Machine-learning estimates, not calculations

formula & symmetry & system & functional & remark & result \\
\hline
zinc-blende Si$_{0.5}$Ge$_{0.5}$ & - & complex of Al replacing Si and a Si vacancy ($\mathrm{Al_{Si}}$–$\mathrm{V_{Si}}$), ordered arrangement of the alloy atoms & ML-estimated HSE06 & shallow levels aren't counted & (1+/0) charge transition level below the CBM 0.96 eV \\
hexagonal La2O3 & P-3m1 & Mg on La's site next to interstitial H & ML-HSE06 & shallow levels aren't counted & (0/2-) charge transition level below the CBM 1.66 eV \\
θ-aluminium oxide & - & complex of Ta replacing Al and Ta replacing Al ($\mathrm{Ta_{Al}}$–$\mathrm{Ta_{Al}}$) & surrogate HSE06 & shallow levels aren't counted & (1+/0) charge transition level below the CBM 1.61 eV \\
α-quartz silicon dioxide & - & complex of Be replacing Si and Nb replacing Si ($\mathrm{Be_{Si}}$–$\mathrm{Nb_{Si}}$) & surrogate HSE06 & shallow levels aren't counted & (1-/2-) charge transition level below the CBM 0.97 eV \\
rutile stannic oxide & P4$_{2}$/mnm, no. 136 & complex of Te replacing O and Zn replacing Sn ($\mathrm{Te_{O}}$–$\mathrm{Zn_{Sn}}$) & ML-predicted HSE06 & shallow levels aren't counted & (1-/2-) charge transition level below the CBM 0.55 eV \\
diamond-cubic germanium & - & complex of Al at a substitutional site and Y at a substitutional site ($\mathrm{Al_{Ge}}$–$\mathrm{Y_{Ge}}$) & ML-estimated HSE06 & shallow levels aren't counted & (1-/2-) charge transition level below the CBM 0.3 eV \\
β-trisilicon tetranitride & - & complex of K replacing Si and O replacing N ($\mathrm{K_{Si}}$–$\mathrm{O_{N}}$) & estimated HSE06 & shallow levels aren't counted & (1+/0) charge transition level below the CBM 5.12 eV \\
dicopper oxide & Pn$\bar{3}$m, no. 224 & complex of Nb replacing Cu and a Cu vacancy ($\mathrm{Nb_{Cu}}$–$\mathrm{V_{Cu}}$) & ML-estimated HSE06 & shallow levels aren't counted & (1+/0) charge transition level below the CBM 0.39 eV \\
ordered Hf$_{0.5}$Zr$_{0.5}$O$_{2}$ & Pc, no. 7 & complex of La replacing Hf and a native O interstitial ($\mathrm{La_{Hf}}$–$\mathrm{O_{i}}$), ordered arrangement of the alloy atoms & ML-HSE06 & shallow levels aren't counted & (2+/1+) charge transition level below the CBM 4.93 eV \\
monoclinic zirconium oxide & P2$_{1}$/c, no. 14 & complex of Be replacing Zr and Mg replacing Zr ($\mathrm{Be_{Zr}}$–$\mathrm{Mg_{Zr}}$) & ML-predicted HSE06 & shallow levels aren't counted & (1+/0) charge transition level below the CBM 4.58 eV \\
2H-aluminium nitride & - & complex of K replacing Al and Li replacing Al ($\mathrm{K_{Al}}$–$\mathrm{Li_{Al}}$) & estimated HSE06 & shallow levels aren't counted & (2-/3-) charge transition level below the CBM 2.94 eV \\
cubic Y2O3 & Ia-3 & Sn on Y's site next to interstitial N & surrogate HSE06 & shallow levels aren't counted & (3-/4-) charge transition level below the CBM 0.89 eV \\
4H-carborundum & - & complex of Sc replacing Si and interstitial N ($\mathrm{Sc_{Si}}$–$\mathrm{N_{i}}$) & estimated HSE06 & shallow levels aren't counted & (1+/0) charge transition level below the CBM 2.52 eV \\
m-hafnium dioxide & - & complex of Ag replacing Hf and Li replacing Hf ($\mathrm{Ag_{Hf}}$–$\mathrm{Li_{Hf}}$) & surrogate HSE06 & shallow levels aren't counted & (3-/4-) charge transition level below the CBM 3.44 eV \\
wurtzite beryllia & P6$_{3}$mc, no. 186 & complex of Mg replacing Be and W replacing Be ($\mathrm{Mg_{Be}}$–$\mathrm{W_{Be}}$) & ML-predicted HSE06 & shallow levels aren't counted & (3-/4-) charge transition level below the CBM 0.36 eV \\
rutile (titania) & - & complex of a Ti vacancy and a Ti vacancy ($\mathrm{V_{Ti}}$–$\mathrm{V_{Ti}}$) & ML-predicted HSE06 & shallow levels aren't counted & (4-/8-) charge transition level below the CBM 1.98 eV \\
Si2N2O & Cmc21 & Fe on Si's site next to Sn on Si's site & ML-estimated HSE06 & shallow levels aren't counted & (2-/4-) charge transition level below the CBM 0.74 eV \\
bixbyite In2O3 & Ia-3 & Be on In's site next to interstitial F & estimated HSE06 & shallow levels aren't counted & (0/1-) charge transition level below the CBM 1.23 eV \\